Rough figures, taken from calculations and perturbed at random

Calculations on Fe hopping between interstitial positions in hexagonal BN (q = +1, unpaired electrons: 3) with approximate r2SCAN meta-GGA yield a migration barrier (within the (0 0 1) plane) of 0.06 eV.

With approximate HSE06 hybrid DFT, we obtain for Li migration by the interstitial mechanism in WS2 [P63/mmc] (bulk 2H, charge +1) a migration barrier (within the (0 0 1) plane) of 0.34 eV.

With approximate r2SCAN meta-GGA, we obtain for Zr hopping between interstitial positions in α-quartz GeO₂ (q = +4) a migration barrier (along [0 0 1]) of 0.92 eV.

Calculations on Ge migration by the vacancy mechanism in TiO2 [I41/amd] (anatase, on Ti's site, paired with a vacancy of Ti, charge -4) with approximate r2SCAN meta-GGA (remark: The r2SCAN search in 96 sites also met a path whose top is at only about 2.0 eV) yield a migration barrier (within the (1 0 -1) plane) of 2.53 eV.

Calculations on N migration by the vacancy mechanism in SiC [P63mc] (4H, on C's site, paired with a vacancy of C, charge +2, unpaired electrons: 1) with approximate r2SCAN meta-GGA yield a migration barrier (within the (0 0 1) plane) of 4.4 eV.

With approximate HSE06 hybrid DFT, we obtain for Co migration by the interstitial mechanism in ZnS [F-43m] (zinc-blende, charge +1, unpaired electrons: 2) a migration barrier (in all three dimensions) of 1.15 eV.

Calculations on migration of the F_O–V_O pair in wurtzite BeO (q = +1) with approximate r2SCAN meta-GGA (remark: At the highest saddle the closed shell isn't the lowest electronic state) yield a migration barrier (within the (0 0 1) plane) of 4.78 eV.